Properties predicted by machine learning for possibly hypothetical materials (not simulated directly):

tetragonal InGaSb2 (100) [zincblende (110)] covered by monoclinic SrNb2O6 (101) by ML-r²SCAN+rVV10 -> interface dipole Δ -0.53 eV
monoclinic Ga2O3 (100) covered by cubic NbRuSb (110) by ML-r²SCAN+rVV10 -> interface dipole Δ 0.02 eV
rhombohedral YOF (0001) covered by rock-salt TbAs (100) by ML-r²SCAN+rVV10 -> interface dipole Δ 0.94 eV
trigonal Te (10-10) covered by rhombohedral YOF (0001) by ML-r²SCAN+rVV10 -> interface dipole Δ 0.02 eV
Pca21 HfO2(110) on F-43m CdTe(110) by ML-r²SCAN+rVV10 -> interface dipole Δ -0.81 eV
zinc-blende ZnTe (110) covered by trigonal CaZn2As2 (0001) by ML-r²SCAN+rVV10 -> interface dipole Δ -0.09 eV
P-3m1 CaMg2N2(10-11) on Pnma LaYO3(100) by ML-r²SCAN+rVV10 -> interface dipole Δ -0.39 eV
trigonal SnS2 (0001) covered by trigonal SrMg2Sb2 (0001) by ML-r²SCAN+rVV10 -> interface dipole Δ -1.19 eV